Within ML-r2SCAN+rVV10 with HSE06 band edges, a MgAl₂O₄ (110) [Fd-3m]/SiO₂ (01-11) [P3₂21] junction is found to have a VBO (MgAl₂O₄ relative to SiO₂) of 0.96 eV.
Within ML-r2SCAN+rVV10 with HSE06 band edges, a Cu₂O (110) [Pn-3m]/CrN (100) [Fm-3m] junction is found to have a VBO (Cu₂O relative to CrN) of -0.17 eV.
Within ML-r2SCAN+rVV10, a Cr (110)/Ga₂O₃ (010) (β-gallia type) stack (remark: this method failed a lab check) is found to have a W_sep of 3.08 J/m^2.
Ca₃Zn₂O₅ (Pmn2₁) was studied in ML-r2SCAN meta-GGA, where its hole eff. mass equals 2.13 m_e.
Within an ML model of a dielectric-dependent hybrid + spin-orbit coupling, the junction between KₓAg₁₋ₓNbO₃ (x = 0.5) and BaₓSr₁₋ₓTiO₃ (x = 0.5) on GdScO₃(001) (remark: this method failed a lab check) is found to have a VBO (K₀.₅Ag₀.₅NbO₃ relative to Ba₀.₅Sr₀.₅TiO₃) of 0.10 eV.
Within ML-r2SCAN meta-GGA, NiSc₂HfO₆ (P-42m) (temperature: 300) is found to have an isotopically pure average lattice thermal conductivity at room temperature (r2SCAN, BTE) of 5.6 W/(m·K).
Within ML-r2SCAN+rVV10, CuSc₂Te₂F₄ (Amm2) is found to have an E_f of -2.75 eV per atom.
Within ML-HSE06 + spin-orbit coupling, the junction between Ge and Si₀.₀₃₁₂₅Ge₀.₈₇₅Sn₀.₀₉₃₇₅ on Si(001) (remark: this method failed a lab check) is found to have a CBO (Si₀.₀₃₁₂₅Ge₀.₈₇₅Sn₀.₀₉₃₇₅ relative to Ge) of -0.11 eV.
the La₅NiSn₂ (110) surface (Pbam) was studied in ML-r2SCAN meta-GGA, where its γ_surf equals 0.84 J/m^2.
Within ML-r2SCAN+rVV10, a Cu (001)/pseudobrookite-type Ta₃N₅ (011) stack (remark: this method failed a lab check) is found to have a W_sep of 1.56 J/m^2.
Within ML-r2SCAN+U, Y7Pd16SnO32 (C2) is found to have a modulus of rigidity of 63 GPa.
the Y₀.₆Ga₀.₄O₁.₀₉N₀.₂₇/4H-SiC heterojunction was studied in ML-r2SCAN with hybrid band edges (remark: a learned potential made the glass; this method failed a lab check), where its CBO (Y₀.₆Ga₀.₄O₁.₀₉N₀.₂₇ relative to 4H-SiC) equals -0.27 eV.
a film of Ni₃P (110) [I-4] on CoPt (001) [P4/mmm] was studied in ML-r2SCAN+rVV10 (remark: this method failed a lab check), where its W_sep equals 3.68 J/m^2.
Within an ML model of a dielectric-dependent hybrid + spin-orbit coupling, the junction between YAlₓLu₁₋ₓO₃ (x = 0.25) and SrTiO₃ on K₀.₅Ag₀.₅TaO₃(001) (remark: this method failed a lab check) is found to have a VBO (YAl₀.₂₅Lu₀.₇₅O₃ relative to SrTiO₃) of 0.08 eV.
Within ML-r2SCAN+rVV10 with HSE06 band edges, a BaSnO₃ (100) [Pm-3m]/Se (10-10) [P3₁21] junction is found to have a VBO (BaSnO₃ relative to Se) of -1.09 eV.
Cs₄GeTe₆ (P2₁/c) was studied in ML-r2SCAN meta-GGA, where its clamped-ion permittivity ε∞ computed with the r2SCAN functional equals 5.75.
C₁₂H₂₄BaCl₂N₆O₇ (C2) was studied in ML-HSE06 hybrid DFT, where its estimated VBM–CBM gap equals 6.01 eV.
the Al₀.₈Er₀.₂O₁.₅/Si heterojunction was studied in ML-r2SCAN with hybrid band edges (remark: a learned potential made the glass; this method failed a lab check; 4f levels left out), where its CBO (Al₀.₈Er₀.₂O₁.₅ relative to Si) equals 1.62 eV.
Within ML-r2SCAN+U and HSE06, ZrSnO3 (R-3c) is found to have a low-frequency dielectric constant of 69.
LuSO₄ (Pnma) was studied in ML-HSE06 hybrid DFT, where its ε∞ equals 2.96.
A single rhodium impurity atom in elemental tin (I4₁/amd) was studied in ML-r2SCAN meta-GGA, where its heat of solution with respect to the pure elemental solute equals -0.41 eV.
Within ML-HSE06 hybrid DFT, the K₂BeSnSeS₃ (100) surface (Cm) (from the bulk band edges) is found to have a valence band maximum below the vacuum level of 6.02 eV.
Within an ML model of a dielectric-dependent hybrid + spin-orbit coupling, the junction between NaSbO₃ and KₓAg₁₋ₓSbO₃ (x = 0.5) on LaInO₃(001) (remark: this method failed a lab check) is found to have a VBO (NaSbO₃ relative to K₀.₅Ag₀.₅SbO₃) of -0.74 eV.
Within ML-r2SCAN+rVV10 with HSE06 band edges, ZnAl₂O₄ (100) [Fd-3m] contacted by CuMnAs (001) [P4/nmm] (remark: this method failed a lab check) is found to have an n-type SBH of 2.34 eV.